Surrogate-model predictions

o-HfO2 [Pca2_1, no. 29], Fe-H pair (Fe_Hf–H_i) by ML-predicted HSE06 -> binding energy (positive if they attract) (between neutral defects) 4.64 eV